Rough figures, taken from calculations and perturbed at random

approximate HSE06 predicts that the Mg_Hf-Sr_Hf pair in polar orthorhombic HfO2 (remark: the host may rearrange around Mg_Hf–Sr_Hf(0); the host may rearrange around Mg_Hf–Sr_Hf(-2)) has a E(0/-2) − E_VBM of 1.6 eV.
approximate HSE06 gives F in place of one O atom next to a vacancy on the O site in rhombohedral LaAlO3 (R-3c) a +3/+2 level relative to the VBM of 3.42 eV.
approximate HSE06 predicts that a single Hf atom replacing Si paired with C at a site normally held by O at nearest-neighbour distance in α-quartz SiO2 (remark: C_O–Hf_Si(+4) can rearrange into a lower defect; C_O–Hf_Si(+4) has rearranged away from the named sites; C_O–Hf_Si(+4) may not be converged; C_O–Hf_Si(+3) has rearranged away from the named sites; C_O–Hf_Si(+3) may not be converged; the host may rearrange around C_O–Hf_Si(+3); the host may rearrange around C_O–Hf_Si(+4)) has a +4/+3 level relative to the VBM of -0.2 eV.
approximate HSE06 predicts that an extra, interstitial oxygen atom next to an oxygen atom at an interstitial site in hexagonal La2O3 has a 0/-2 level relative to the VBM of 2.17 eV.
approximate HSE06 predicts that the 1NN complex of the Mg-on-Al substitution with one C atom in place of a host O atom in alpha-Al2O3 (remark: the host may rearrange around C_O–Mg_Al(+3)) has a transition level above valence band (+3/+2) of 1.94 eV.
approximate HSE06 gives the O vacancy directly beside one Li atom in place of a host Ga atom in β-Ga2O3 (C2/m) a +1/0 ionization level above the VBM of 1.15 eV.
approximate HSE06 gives a Cu vacancy in cuprite Cu2O (remark: the host may rearrange around v_Cu(0)) a 0/-1 charge-state transition energy above the VBM of 0.68 eV.
approximate HSE06 predicts that a nearest-neighbor pair of a vacant O site and a W_Hf substitution in HfZrO4 (Pc) (an ordered alloy) has a +4/+3 level, VBM-referenced of 2.89 eV.
approximate HSE06 gives Ga replacing a Mg atom in MgO (Fm-3m) a transition level above valence band (+1/-1) of 4.85 eV.
approximate HSE06 gives the 1NN complex of the Cu-on-Ga substitution with substitutional B on the Ga site in zinc-blende GaAs (F-43m) a ε(-1/-2) above the valence band maximum of 0.71 eV.
approximate HSE06 predicts that a nearest-neighbor pair of zinc substituting for silicon and a boron atom occupying a silicon site in silicon has a -1/-2 level, VBM-referenced of 0.84 eV.
approximate HSE06 predicts that titanium substituting for hafnium beside nitrogen substituting for oxygen in hafnon, HfSiO4 (remark: N_O–Ti_Hf(+5) may not be converged; N_O–Ti_Hf(+4) may not be converged; the host may rearrange around N_O–Ti_Hf(+4); the host may rearrange around N_O–Ti_Hf(+5)) has a location of ε(+5/+4) above the valence band edge of 0.11 eV.